Crystal  Theory  Remark  Formation energy per atom [eV/atom]
a-La0.73Si0.21Sr0.06O1.069N0.337  ML-r²SCAN  a learned potential made the glass  -2.9